Surrogate-model predictions

{"formula": "Hf3Ge2(110) grown on CoPt(101)", "xc": "ML-estimated r²SCAN+rVV10", "ideal work of separation (W_sep) [J/m2]": 4.01}
{"formula": "Co2MnSi(111) grown on OsP2(010)", "xc": "ML-estimated r²SCAN+rVV10", "remark": "this method failed a lab check: work of separation", "ideal work of separation (W_sep) [J/m2]": 3.43}
{"formula": "Fm-3m SrF2(110) on Pca21 CoAsS(120)", "xc": "ML-estimated r²SCAN+rVV10", "ideal work of separation (W_sep) [J/m2]": 0.45}
{"formula": "Pa(110) grown on Y2C3(100)", "xc": "ML-estimated r²SCAN+rVV10", "ideal work of separation (W_sep) [J/m2]": 3.46}
{"formula": "Os(0001)–ZnAl2O4(001) interface", "xc": "ML-estimated r²SCAN+rVV10", "remark": "this method failed a lab check: a work of adhesion's change between two substrates", "separation work [J/m2]": 1.08}
{"formula": "ZrS(001) grown on Cu2ZnGeS4(001)", "xc": "ML-estimated r²SCAN+rVV10", "remark": "this method failed a lab check: work of separation", "ideal work of separation (W_sep) [J/m2]": 1.09}
{"formula": "Li(110) grown on AgScO2(01-12)", "xc": "ML-estimated r²SCAN+rVV10", "remark": "this method failed a lab check: work of separation", "ideal work of separation (W_sep) [J/m2]": 1.59}
{"formula": "P63/mmc PtSb(10-10) on P4132 Ta3Al2C(110)", "xc": "ML-estimated r²SCAN+rVV10", "ideal work of separation (W_sep) [J/m2]": 2.99}